Surrogate-model predictions

Al-terminated 211 MAX-type Nb2AlC(0001) covered by Pd(001)
functional: ML-predicted r²SCAN+rVV10
remark: this method has passed no lab check, and failed one on pairs that react
work of separation: 5.24 J/m²

sulvanite-type Cu3TaTe4(100) on tetragonal Ba2ZnN2(001)
functional: ML-predicted r²SCAN+rVV10
work of separation: 1.1 J/m²

rhombohedral MoS2(0001) on tetragonal KAlF4(001)
functional: ML-predicted r²SCAN+rVV10
work of separation: 0.12 J/m²

cubic LaPd3(111) on fluorite-type NiSi2(111)
functional: ML-predicted r²SCAN+rVV10
work of separation: 2.52 J/m²

orthorhombic Cr3C2(100) on spinel Co3O4(100)
functional: ML-predicted r²SCAN+rVV10
remark: this method failed a lab check: work of separation
work of separation: 4.21 J/m²

Pm-3m LuMg(111) on Pm-3m YMg(100)
functional: ML-predicted r²SCAN+rVV10
work of separation: 1.89 J/m²

fcc Cu(111) on cubic GaSb(110)
functional: ML-predicted r²SCAN+rVV10
remark: this method failed a lab check: work of separation
work of separation: 1.64 J/m²

bcc Ta(100) on tetragonal AgAlSe2(110)
functional: ML-predicted r²SCAN+rVV10
remark: this method failed a lab check: work of separation
work of separation: 2.72 J/m²

Pnma NiSi(001) on Pmn21 AgCd2GaS4(110)
functional: ML-predicted r²SCAN+rVV10
remark: this method failed a lab check: work of separation
work of separation: 1.16 J/m²

bcc Na(110) on cubic LaPb3(100)
functional: ML-predicted r²SCAN+rVV10
work of separation: 1.04 J/m²

orthorhombic BaAg2(121) on cubic DyH2(111)
functional: ML-predicted r²SCAN+rVV10
work of separation: 1.17 J/m²

B2 TiTc(111) on γ′-Cu3Al(100)
functional: ML-predicted r²SCAN+rVV10
work of separation: 3.52 J/m²

tetragonal WSi2(001) on rhombohedral Bi2Te2Se(0001)
functional: ML-predicted r²SCAN+rVV10
remark: this method failed a lab check: work of separation
work of separation: 0.52 J/m²

hexagonal Ti(0001) on antifluorite Rh2P(111)
functional: ML-predicted r²SCAN+rVV10
work of separation: 4.49 J/m²

fcc Au(111) on β-Ta2N(10-10)
functional: ML-predicted r²SCAN+rVV10
work of separation: 3.15 J/m²

hexagonal Re(0001) on rhombohedral RbNdO2(0001)
functional: ML-predicted r²SCAN+rVV10
remark: this method failed a lab check: work of separation
work of separation: 0.53 J/m²

cubic LaCd(111) on hexagonal Ru(10-11)
functional: ML-predicted r²SCAN+rVV10
work of separation: 3.39 J/m²

cubic LaSe(100) on rhombohedral CaGa2As2(11-20)
functional: ML-predicted r²SCAN+rVV10
remark: this method failed a lab check: work of separation
work of separation: 1.17 J/m²

rhombohedral SmSI(0001) on rhombohedral BaSiF6(11-20)
functional: ML-predicted r²SCAN+rVV10
work of separation: 0.24 J/m²

trigonal SiTe2(0001) on trigonal Sc2C(10-10)
functional: ML-predicted r²SCAN+rVV10
work of separation: 2.61 J/m²

Tl(0001) on MgO(110) (rock salt structure)
functional: ML-predicted r²SCAN+rVV10
remark: this method failed a lab check: a work of adhesion's change between two substrates
work of separation: 0.92 J/m²

fcc Cu(110) on tetragonal SrMoO4(001)
functional: ML-predicted r²SCAN+rVV10
remark: this method failed a lab check: work of separation
work of separation: 0.75 J/m²

Fm-3m HfN(100) on I4/mmm Ba2HfS4(001)
functional: ML-predicted r²SCAN+rVV10
remark: this method failed a lab check: work of separation
work of separation: 1 J/m²

R-3m B13C2(01-12) on I41/amd YSi2(101)
functional: ML-predicted r²SCAN+rVV10
work of separation: 2.93 J/m²

TaN-terminated ε-Fe2N-type Ta2N(10−11) covered by Ce(001)
functional: ML-predicted r²SCAN+rVV10
remark: this method has passed no lab check, and failed one on pairs that react
work of separation: 3.08 J/m²

antifluorite Rh2P(110) on cubic CoSi(110)
functional: ML-predicted r²SCAN+rVV10
work of separation: 2.95 J/m²

B2 VTc(111) on cubic ZnS(110)
functional: ML-predicted r²SCAN+rVV10
remark: this method failed a lab check: work of separation
work of separation: 2.38 J/m²

cubic VN(100) on α-Mg3Sb2(10-11)
functional: ML-predicted r²SCAN+rVV10
remark: this method failed a lab check: work of separation
work of separation: 0.78 J/m²

B2 PrMg(100) on tetragonal BaMoO4(001)
functional: ML-predicted r²SCAN+rVV10
remark: this method failed a lab check: work of separation
work of separation: 2.32 J/m²

PbFCl-type LaSF(001) on orthorhombic RuP2(101)
functional: ML-predicted r²SCAN+rVV10
work of separation: 1.29 J/m²

R-3m Ti5Al2C3(0001) on Im-3m Mo(100)
functional: ML-predicted r²SCAN+rVV10
work of separation: 4.25 J/m²

monoclinic Ga4GeO8(001) on cubic KCl(100)
functional: ML-predicted r²SCAN+rVV10
work of separation: 0.49 J/m²